Estimates for ideal, clean interfaces

[surrogate r2SCAN+rVV10] TiSb₂(112) (I4/mcm) grown on ScRh₃(111) (Pm3̄m): ideal work of separation = 3.2 J/m²
[surrogate r2SCAN+rVV10] W(110) (Im3̄m) grown on SnO₂(100) (P4₂/mnm) (remark: this method failed a lab check: work of separation): ideal work of separation = 3.3 J/m²